Estimates for ideal, clean interfaces

film of P21/c Pd7Se2(001) on Pa-3 SrN2O6(100) by ML-r²SCAN+rVV10 (remark: this method failed a lab check: work of separation) → interfacial work of separation 0.4 J m⁻²
film of P63/mmc Tm(0001) on P-3m1 Hf2N2S(01-11) by ML-r²SCAN+rVV10 (remark: this method failed a lab check: work of separation) → interfacial work of separation 2.6 J m⁻²
film of I4/mcm CuAl2(101) on Fm-3m YH2(110) by ML-r²SCAN+rVV10 → interfacial work of separation 1.7 J m⁻²
Fm-3m PtIn2(110) on C2/m Pt3Si(10-1) by ML-r²SCAN+rVV10 → interfacial work of separation 2.6 J m⁻²
film of I41/amd Mo2N(001) on P63/mmc V2AlC(0001) by ML-r²SCAN+rVV10 → interfacial work of separation 4.8 J m⁻²
film of C2/m CuAl(11-2) on I-42m Cu2HgGeS4(103) by ML-r²SCAN+rVV10 (remark: this method failed a lab check: work of separation) → interfacial work of separation 1.4 J m⁻²
film of Pm-3n Nb3Au(100) on I-42d CuBS2(101) by ML-r²SCAN+rVV10 (remark: this method failed a lab check: work of separation) → interfacial work of separation 2.7 J m⁻²
I4/m Ti4O5(101) on R-3m Sb2Te3(0001) by ML-r²SCAN+rVV10 (remark: this method failed a lab check: work of separation) → interfacial work of separation 2.2 J m⁻²
film of P42/mcm AgTaF6(001) on Fm-3m NaI(100) by ML-r²SCAN+rVV10 → interfacial work of separation 0.6 J m⁻²
film of Im-3m V(111) on R-3m NiBr2(0001) by ML-r²SCAN+rVV10 (remark: this method failed a lab check: work of separation) → interfacial work of separation 0.7 J m⁻²
film of C2/m Ga4GeO8(20-1) on Fm-3m K2S(111) by ML-r²SCAN+rVV10 → interfacial work of separation 0.5 J m⁻²
Pt(001)/CaWO4(001) interface by ML-r²SCAN+rVV10 (remark: this method failed a lab check: a work of adhesion's change between two substrates) → interfacial work of separation 0.8 J m⁻²